Mg-Au-Al compound MgAuAl (P-62m, No. 189)
functional: ML-r2SCAN
interband ε2 (3 eV): 10.1

potassium gold fluoride (KAuF4) (I4/mcm, No. 140)
functional: ML-r2SCAN
r2SCAN gap without the coupling: 2.90 eV

Ag2SnBi (I-4m2)
functional: ML-r2SCAN
mean interband ε2 from 800 to 2500 nm: 44.9

sodium cerium fluoride (Na3CeF7) (Cm, No. 8)
functional: ML-r2SCAN
reflectance below the gap: 0.0415

silver lead indium fluoride (Ag2PbInF7) (Imma, No. 74)
functional: ML-r²SCAN+U and HSE06
strongest infrared line: 321 cm-1

MgAg2SiTe3S (Cm, No. 8), temp. 300 K
functional: ML-r2SCAN
lattice thermal conductivity (c): 0.68 W/(m K)

Ba-Ca-Zn-In compound Ba2Ca4Zn3In (P-4m2, No. 115)
functional: ML-r2SCAN
states at Fermi level: 0.78 per eV per atom

lithium scandium sulfide (LiScS2) (Cmmm, No. 65)
functional: ML-r2SCAN
estimated least direct gap with spin-orbit coupling: 1.91 eV

K-Mn-In-Sn compound K3Mn9In3Sn8 (P-6m2, No. 187)
functional: ML-r²SCAN+rVV10
states at Fermi level: 0.398 per eV per atom

MnRh8Cu2 (C2/m)
functional: ML-r2SCAN
net magnetic moment: 0.000 μB/atom

P4/mmm FeNi(100) on P-4m2 Ga2AsP(100) [zincblende (110)]
functional: ML-r²SCAN+rVV10 with HSE06 band edges
remark: this method failed a lab check
hole barrier: 0.77 eV

CaSb2O(P4O13)(P2O7) (C2/m)
functional: ML-r²SCAN shifted to the HSE06 gap
Abbe number: 56.5

La-Lu compound La5Lu (P4/mmm, No. 123)
functional: ML-r2SCAN
interband ε2 (3 eV): 8.6

strontium ruthenium oxide (Sr2Ru3O8) (C2/m, No. 12), temp. 300 K
functional: ML-r²SCAN+U
heat capacity weighted anharmonic linewidth percent of frequency: 1.54

barium platinum germanide (BaPtGe2) (Cmcm, No. 63)
functional: ML-r2SCAN
interband ε2 (2 eV): 11.7

Tl10H12CoNO7P (P-1, No. 2)
functional: ML-r²SCAN+rVV10
hydrostatic bulk modulus: 17 GPa